Machine-learning estimates, not calculations

ML-r2SCAN+rVV10 gives a film of InTe(100) [Fm3̄m] on ZrO₂(111) [Fm3̄m] (remark: this method failed a lab check: work of separation) an interface separation energy of 0.44 J m⁻². ML-r2SCAN+rVV10 gives a film of HfS₂(0001) [P3̄m1] on Sc₂S₃(001) [Fddd] an interface separation energy of 0.37 J m⁻². ML-r2SCAN+rVV10 gives a film of BiTaO₄(010) [Pnna] on ZnSnF₆(011̄2) [R3̄] an interface separation energy of 0.29 J m⁻². ML-r2SCAN+rVV10 gives a film of Pd₂Si(0001) [P6̄2m] on Hf₃Al₃C₅(0001) [P6₃/mmc] an interface separation energy of 3.17 J m⁻². ML-r2SCAN+rVV10 gives Pa-3 PdAs2(100) on I-4 Cu2ZnGeTe4(001) (remark: this method failed a lab check: work of separation) an interface separation energy of 1.06 J m⁻². ML-r2SCAN+rVV10 gives I4/mcm Nb5Si3(100) on Pm-3m YAg(100) an interface separation energy of 3.16 J m⁻². ML-r2SCAN+rVV10 gives I4/mcm CuAl2(110) on P63/mmc Sr(0001) an interface separation energy of 1.74 J m⁻². ML-r2SCAN+rVV10 gives a film of Tl(101̄1) [P6₃/mmc] on Ni₃P(110) [I4̄] an interface separation energy of 1.59 J m⁻². ML-r2SCAN+rVV10 predicts that P4/mmm TiAl(101) on P6/mmm YB2(10-11) has an interface separation energy of 3.12 J m⁻². ML-r2SCAN+rVV10 predicts that a film of ZrAl₃(001) [I4/mmm] on VP(101̄0) [P6₃/mmc] has an interface separation energy of 2.59 J m⁻². ML-r2SCAN+rVV10 predicts that Fm-3m Rh2P(100) on I-42m Zr3GeO8(001) (remark: this method failed a lab check: work of separation) has an interface separation energy of 1.79 J m⁻². ML-r2SCAN+rVV10 predicts that Re(0001)/wurtzite-structured AlN(101̄0) (remark: this method failed its lab check) has a work of interfacial separation per unit area of 2.82 J m⁻².